Estimates, from a fitted model

Columns: ML-estimated a-axis lattice constant [ångströms]; ML-estimated enthalpy of formation [eV atom⁻¹]
HfFe1.33Sb0.85As0.15 [F-43m] = 6.83 -0.51
Cu2Zn0.93Fe0.07SnS4 [I-42m] = 5.477 -0.59
H1 Mg1 [No. 164] = 3.548 -0.12
Y₀.₈₅Zr₀.₁₅ [No. 194] = 4.286 -0.07
C1 Ge1 Mo2 [No. 194] = 3.096 -0.16
LaSi7Rh3 [R-3c] = 8.03 -0.66
AgI₀.₉₆Cl₀.₀₄ [No. 225] = 7.31 -0.33
Al1 Ca1 Ge1 H1 [No. 156] = 4.111 -0.50
CaS2 [P63/mmc] = 5.402 -1.6
V2CeSi [P63/mmc] = 4.540 -0.47
Fe2.46Ga0.54O4 [Fd-3m] = 8.20 -1.8
SmZn2Sb2 [P-3m1] = 4.413 -0.57
Fe₃Si₀.₈₄P₀.₁₆ [No. 225] = 7.35 -0.26
NdB2Co2C [I4/mmm] = 3.638 -0.44
RbAgSe [P4/nmm] = 4.599 -0.78
Fe1 Pt1 Si2 Y1 [No. 139] = 4.028 -0.9